Estimates for ideal, clean interfaces

{"compound": "Pm-3m PaIr3(111) on Im-3m Na(111)", "method": "ML-r²SCAN+rVV10", "separation work [J/m^2]": 1.86}